ML-r2SCAN+rVV10 gives Ga(010) on a wurtzite-structured BeO(10−10) substrate (remark: this method failed a lab check) a work of interfacial separation per unit area of 0.38 J/m2.

ML-r2SCAN+rVV10 predicts that triclinic C₁₀H₁₀O₅Pb (P-1) has a formation enthalpy of -0.47 eV per atom.

ML-r2SCAN+U predicts that Fe2RuO6 (P42/mnm) has a plasma energy of 1.25 eV.

ML-r2SCAN meta-GGA predicts that monoclinic Ag₃Ca₃Er₂Se₉Sm (C2/m) has a static relative permittivity of 17.5.

ML-r2SCAN meta-GGA gives tetragonal AsGaV (P4/nmm) a formation enthalpy of -0.34 eV per atom.

ML-r2SCAN meta-GGA predicts that trigonal ordered Sr₂HgMo₀.₅W₀.₅O₆ (P-3) has a high-frequency dielectric constant of 5.13.

ML-G0W0 with spin-orbit coupling predicts that orthorhombic As₂CsKP (Fmmm) has an estimated band-gap energy of 1.53 eV.

ML-r2SCAN on a learned potential's paths predicts that Rh migration by the vacancy mechanism in VNiRhGa (I-4m2) (path: the easiest) has an Em of 1.99 eV.

an ML model of a dielectric-dependent hybrid+SOC predicts that the β-(Al₀.₆₂₅Ga₀.₃₇₅)₂O₃/β-Al₀.₅In₀.₅GaO₃ heterojunction grown on β-Al₁.₂₅Ga₀.₇₅O₃(001) (remark: this method failed a lab check) has a conduction band discontinuity ΔEc (positive if higher in β-Al₀.₅In₀.₅GaO₃) of -1.36 eV.

ML-r2SCAN+U and HSE06 predicts that Li2MnHfO4 (Pn-3) has a high-frequency dielectric constant of 3.70.

ML-DFT (PBEsol) predicts that SrRhAs (P63/mmc) has an estimated band-gap energy of 0.00 eV.

ML-r2SCAN+rVV10 predicts that orthorhombic AuHg₂Sn (Cmce) has a plasma energy of 5.85 eV.